Estimates from a network trained on simulations for real and hypothetical materials (not first-principles results)

## CsSb(PO4)2 [P-3]
ML-DFT-r2SCAN results
mean linear thermal expansion at 300 K: 13.0 ppm/K